Approximate values from a learned model for materials that may not exist:

glassy SrSiTeSe (atomic ratio Sr:Si:Te:Se = 25:14:43:18)
functional: ML-r2SCAN with HSE06's shift
remark: a learned potential made the glass; this method failed a lab check
estimated Eg (Tauc): 1.7 eV

ZnGa2O4 (space group Fd-3m)
functional: ML-r2SCAN meta-GGA
high-frequency dielectric constant ε∞ (r2SCAN): 3.8

Ba4IrIn2 (space group C2/m, #12)
functional: ML-r2SCAN meta-GGA
formation energy per atom: -0.4 eV atom⁻¹

AgInI2 (space group C2/m, #12)
functional: ML-r2SCAN+rVV10
valence-band hole effective mass: 0.6 m_e

amorphous SiO2/HfO2 gate stack with 75% P–25% Nd oxide dipole layer
functional: ML-r2SCAN meta-GGA
remark: a learned potential made the glass; this method failed a lab check; the HfO2 is largely crystalline
ΔVT: -0.49 V

Nd3In4GaFe10Si5 (space group C2)
functional: ML-r2SCAN meta-GGA
room-temperature resistivity: 128 μΩ·cm

RbBa3Mg2 (space group P21/m, #11)
functional: ML-r2SCAN meta-GGA
formation energy per atom: 0.0 eV atom⁻¹

film of BiOs on amorphous ZrO2
functional: ML-r2SCAN meta-GGA
remark: a learned potential made the glass
unrelaxed work of separation: 0.1 J/m2

La2ScVS6 (space group P21/c, #14), Te-on-Sc substitution
functional: ML-r2SCAN with HSE06 band edges
remark: further charges may be stable
(+1/0) defect level above the top of the valence band: 1.3 eV

Li4Zr3S8 (space group Pnn2), at 300 K
functional: ML-r2SCAN meta-GGA
κL (isotopically pure): 1.8 W/(m·K)

RbBi2F12 (space group P-1, #2)
functional: ML-r2SCAN+rVV10
valence-band hole effective mass: 27 m_e

Nb4CuGaN2 (space group P-6m2, #187)
functional: ML-r2SCAN meta-GGA
formation energy per atom: -0.7 eV atom⁻¹

glassy Si33.4Zr5.2Ba4.8O5.7N50.9
functional: ML-r2SCAN with HSE06's shift
remark: a learned potential made the glass; this method failed a lab check
estimated Eg (Tauc): 3.4 eV

Cs2SrV2O7 (space group P21/m, #11)
functional: ML-HSE06 hybrid DFT
estimated band-gap energy: 5.2 eV

Cu2CdSnTe4 (space group I-42m, #121), Mg-on-Cu substitution
functional: ML-r2SCAN+rVV10 with HSE06 band edges
remark: further charges may be stable
(+1/0) defect level above the top of the valence band: 0.7 eV

ThHf2S6 (space group C2/c, #15)
functional: ML-HSE06 hybrid DFT
estimated band-gap energy: 2.4 eV